| Formula | Space group | Case | Functional | Remark | Result |
|---|---|---|---|---|---|
| Lu₂Na₂B₂TeO₁₀ | P2₁/c | (100) face | ML-r2SCAN+rVV10 | - | ionization potential 5.8 eV |
| Co₄U₂Nd₂Ge₃ | Amm2 | (010) face | ML-r²SCAN | - | surface energy γ 1.2 J m⁻² |
| bilayer GeTeO3(H2O) | - | - | ML-r2SCAN+rVV10 | this method failed a lab check | work of adhesion 0.38 J m⁻² |
| AgZnTi(PO4)3 | R3c | - | ML-r²SCAN | - | hole effective mass 2.5 m₀ |
| W₂VTiO₆ | R3 | - | ML-r2SCAN+U | - | hole effective mass 6 m₀ |
| In₂BiAs₃Rh₃Au₆ | P4/nmm | - | ML-r²SCAN | - | formation energy -0.2 eV atom⁻¹ |
| TiN(001) on NaTaO3(001) (orthorhombic perovskite structure) | - | - | ML-r2SCAN+rVV10 with HSE06 band edges | - | n-type SBH 0.0 eV |
| LaC₂/4H-SiC(000-1) interface | - | - | ML-r²SCAN | - | interfacial energy per unit area (γ_int) 1.8 J m⁻² |
| Zn₄La₃Si₄ | R3 | - | ML-r²SCAN | - | unscreened plasma frequency 2.5 eV |
| 1L-PdSe₂ in contact with NbSe₂ | - | - | ML-r2SCAN+rVV10 with HSE06 band edges | this method failed a lab check | n-type SBH 1.7 eV |
| Ba3YHf2As6 | Cm | - | ML-r2SCAN+rVV10 | - | formation energy -1.3 eV atom⁻¹ |
| La₆Mo₂MgLi₃ | P-3m1 | - | ML-r2SCAN+rVV10 | - | predicted energy band gap 0.0 eV |
| Hf₃Nb₂Ge₄W₂ | C2/m | - | ML-r²SCAN | - | shear modulus 97 GPa |
| amorphous Si65Sc24Mg11 oxide | - | - | ML-HSE06 | a learned potential made the glass | predicted Eg including tail states 5.6 eV |
| MgGa4Cu2Ni16Sb6 | Immm | - | ML-r²SCAN | - | formation energy -0.2 eV atom⁻¹ |
| melt-quenched amorphous Sr₂₃Si₁₉.₆O₄₇.₆N₉.₈ | - | - | an ML model of a learned potential | - | volumetric mass density 3.8 g/cm^3 |
| Mn₂MgSrBa₂ | C2/m | - | ML-r²SCAN | - | unscreened plasma frequency 1.5 eV |
| Pd in hcp Co at 600 K | - | - | ML-r²SCAN | - | free energy of solute segregation to grain boundaries -0.3 eV |
| Al₅Rh₄Cr | Cmmm | - | ML-r²SCAN | - | B0 188 GPa |
| melt-quenched amorphous Si:H (27 at.% H, 1.854 g/cm3) | - | - | ML-r²SCAN | a learned potential made the glass | static relative permittivity εr 11 |
| I4/mcm Ta5Ge3(110) on F-43m GaP(111)B | - | - | ML-r2SCAN+rVV10 with HSE06 band edges | this method failed a lab check | n-type SBH 1.4 eV |
| O₆BeZnGa₄ | P4mm | (001) face | ML-r²SCAN | - | surface energy γ 0.8 J m⁻² |
| Ca₂In₃CuRh₆ | Cmmm | - | ML-r²SCAN | - | B0 133 GPa |
| P42/mnm RuO2(110) on I4mm BaSrTi2O6(100) [perovskite (110)] | - | - | ML-r2SCAN+rVV10 with HSE06 band edges | this method failed a lab check | n-type SBH 1.2 eV |